README: all listed values are machine-learned estimates of what the stated method would give and should not be cited as calculations or measurements. Some random noise has been added.

The table lists the ML-estimated HSE06 binding energy (drop in energy from two distant neutral defects to one neutral pair) for the Zn monovacancy in ZnTe after capturing one O atom in an interstitial position as 0.7 eV.
The ML-estimated HSE06 number for the neutral binding energy (referenced to the two isolated neutral defects, positive if pairing is favoured) of the 1NN complex of the Nb_Te substitutional defect with the S_Mo substitutional defect in monolayer MoTe2 is 2.7 eV.
System: SiC (P63mc) containing an extra Pd atom between lattice sites and the Li interstitial as nearest neighbours (remark: all defects neutral); functional: ML-estimated HSE06; pair binding energy: about 1.8 eV.
We report the ML-estimated HSE06 pair dissociation energy (energy needed to split the neutral pair into isolated neutral defects) for the H_O substitutional defect paired with the Y_Sc substitutional defect at nearest-neighbour distance in bixbyite Sc2O3 as -0.1 eV.
For an adsorbed Na atom next to the Bi_Te substitutional defect in monolayer MoTe2, we find the ML-estimated HSE06 pair stabilization energy (energy saved by combining two neutral defects into a neutral complex) to be about 1.12 eV.
Note on an extra N atom between lattice sites as a nearest neighbour of Ge on the Ti sublattice in TiO2 (I41/amd): pair binding energy (energy of the isolated neutral defects minus that of the neutral pair) with ML-estimated HSE06 is 0.50 eV.
Evaluating the binding energy (drop in energy from two distant neutral defects to one neutral pair) for a pair of adjacent defects in monolayer WSe2 comprising a single Cr atom replacing W and an added vanadium atom on top of the layer with ML-estimated HSE06 gives about 2.4 eV.
Next is a single Fe interstitial immediately neighbouring the Cl_O substitutional defect in α-Al2O3, where ML-estimated HSE06 puts the neutral-state binding energy at -1.1 eV.
When one N atom in place of a host O atom as a nearest neighbour of the As_O substitutional defect in wurtzite BeO is treated with ML-estimated HSE06, the pair stabilization energy (energy saved by combining two neutral defects into a neutral complex) is 2.39 eV.
Here the binding energy (separated minus paired, all defects neutral) for a pair of adjacent defects in monolayer MoTe2 comprising substitutional Hf on the Te site and the V_Mo defect is given by ML-estimated HSE06 as about 3.38 eV.
The ML-estimated HSE06 value of the neutral-pair binding energy (positive when the pair is more stable than its separate neutral parts) for a single C atom replacing Se next to the Zn_W substitutional defect in monolayer WSe2 is 1.01 eV.
The ML-estimated HSE06 number for the pair binding strength (energy by which the neutral pair lies below its separate neutral constituents) of a vacancy on the W sublattice in monolayer WSe2 after capturing an added B atom on top of the layer is about 3.6 eV.
For reference, the ML-estimated HSE06 pair binding energy (energy of the isolated neutral defects minus that of the neutral pair) for a defect pair in ZrSiO4 (I41/amd) with the Re-on-Si substitution next to the Fe-on-Si substitution is 1.21 eV.
ML-estimated HSE06 puts the complex binding energy (sum of the two neutral formation energies minus that of the neutral pair) for a pair of adjacent defects in GeO2 (P3121) comprising substitutional Pt on the Ge site and vanadium occupying one Ge site at 4.3 eV.
Q: What is the ML-estimated HSE06 neutral complex binding energy for the 1NN complex of one Ag atom in an interstitial position with an interstitial Cr atom in ZnS (F-43m)? A: about 0.89 eV.
Within ML-estimated HSE06, the neutral-pair binding energy (positive when the pair is more stable than its separate neutral parts) for monolayer WS2 with Sr on the W sublattice sitting right next to the S vacancy comes to 2.27 eV.
